Machine-learning estimates, not calculations

a Na (110)/TiO2-ended BaTiO3 (001) stack was studied in estimated r²SCAN+rVV10 (remark: this method failed a lab check: a work of adhesion's change between two substrates), where its ideal work of separation (W_sep) equals 1.54 J/m^2.
Within estimated r²SCAN+rVV10, Ti2GaN (10-10) with a TiSe2 (0001) overlayer is found to have a separation work of 0.98 J/m^2.
Within estimated r²SCAN+rVV10, DyCl3 (001) with a Cr3C2 (001) overlayer (remark: this method failed a lab check: work of separation) is found to have a separation work of 1.03 J/m^2.
Within estimated r²SCAN+rVV10, SrZn2P2 (0001) with a TbZn (100) overlayer (remark: this method failed a lab check: work of separation) is found to have a separation work of 2.17 J/m^2.
Within estimated r²SCAN+rVV10, BaSnO3 (110) with a WS2 (0001) overlayer is found to have a separation work of 0.38 J/m^2.
Within estimated r²SCAN+rVV10, a CuAu (101)/rutile-structured TiO2 (101) stack (remark: this method failed a lab check: a work of adhesion's change between two substrates) is found to have an ideal work of separation (W_sep) of 0.81 J/m^2.
I-43d Cu15Si4(100) on Pm-3m Ca3SnO(100) was studied in estimated r²SCAN+rVV10 (remark: this method failed a lab check: work of separation), where its separation work equals 1.54 J/m^2.
Within estimated r²SCAN+rVV10, R-3m PtCoO2(01-12) on P63/mmc Hf(10-11) is found to have a separation work of 4.69 J/m^2.
ScN (100) with a LiCl (100) overlayer was studied in estimated r²SCAN+rVV10, where its separation work equals 0.43 J/m^2.
TmAu (110) with a NiSi (011) overlayer was studied in estimated r²SCAN+rVV10, where its separation work equals 2.86 J/m^2.
Within estimated r²SCAN+rVV10, GaSb (110) with a RuAl (100) overlayer (remark: this method failed a lab check: work of separation) is found to have a separation work of 3.7 J/m^2.
Within estimated r²SCAN+rVV10, HfRu (100) with an IrO2 (101) overlayer is found to have a separation work of 6.1 J/m^2.
a Ca (111)/V-ended V2AlC (0001) stack was studied in estimated r²SCAN+rVV10 (remark: this method has passed no lab check, and failed one on pairs that react), where its ideal work of separation (W_sep) equals 2.29 J/m^2.
Within estimated r²SCAN+rVV10, Ni3Ge (111) with a Hf3Al3C5 (0001) overlayer is found to have a separation work of 3.7 J/m^2.
TaB (001) with a TiB2 (10-12) overlayer was studied in estimated r²SCAN+rVV10, where its separation work equals 4.26 J/m^2.
CoPt (001) with a TiSb2 (110) overlayer was studied in estimated r²SCAN+rVV10, where its separation work equals 3.4 J/m^2.
Within estimated r²SCAN+rVV10, RuSi (110) with a Bi2Al4O9 (100) overlayer is found to have a separation work of 0.6 J/m^2.
Within estimated r²SCAN+rVV10, Sc(0001) on MgO(001) (rock salt structure) (remark: this method failed a lab check: a work of adhesion's change between two substrates) is found to have an ideal work of separation (W_sep) of 1.13 J/m^2.
B (11-20) with a Li (110) overlayer was studied in estimated r²SCAN+rVV10 (remark: this method failed a lab check: work of separation), where its separation work equals 3.32 J/m^2.
VNi3 (101) with an As (0001) overlayer was studied in estimated r²SCAN+rVV10, where its separation work equals 3.06 J/m^2.
Nb3Te (111) with a Ga (100) overlayer was studied in estimated r²SCAN+rVV10, where its separation work equals 3.33 J/m^2.
Within estimated r²SCAN+rVV10, YOF (0001) with a TaS3 (10-1) overlayer (remark: this method failed a lab check: work of separation) is found to have a separation work of 0.25 J/m^2.
Within estimated r²SCAN+rVV10, NbSb2 (001) with a CuAu (110) overlayer is found to have a separation work of 2.58 J/m^2.
Within estimated r²SCAN+rVV10, Fm-3m Al(111) on P63/m Nb3Se4(10-10) is found to have a separation work of 1.38 J/m^2.
TiRu (111) with a Nb2GaC (0001) overlayer was studied in estimated r²SCAN+rVV10, where its separation work equals 4.61 J/m^2.
Within estimated r²SCAN+rVV10, Pt2Si3 (0001) with a NiSb (0001) overlayer is found to have a separation work of 3.89 J/m^2.
Within estimated r²SCAN+rVV10, SrTiO3 (110) with a Sb2S3 (100) overlayer is found to have a separation work of 0.58 J/m^2.
Pd3Te2 (010) with a V6Si5 (011) overlayer was studied in estimated r²SCAN+rVV10, where its separation work equals 2.73 J/m^2.
Within estimated r²SCAN+rVV10, P31c Si3N4(10-10) on F-43m ScNiBi(110) is found to have a separation work of 2.64 J/m^2.
Within estimated r²SCAN+rVV10, CuInS2 (110) with a MnIr (110) overlayer (remark: this method failed a lab check: work of separation) is found to have a separation work of 2.18 J/m^2.
an AgMg (110)/Mo-ended Mo3Si (001) stack was studied in estimated r²SCAN+rVV10 (remark: this method has passed no lab check, and failed one on pairs that react), where its ideal work of separation (W_sep) equals 2.3 J/m^2.
LaSn3 (111) with a hexagonal La (0001) overlayer was studied in estimated r²SCAN+rVV10, where its separation work equals 1.92 J/m^2.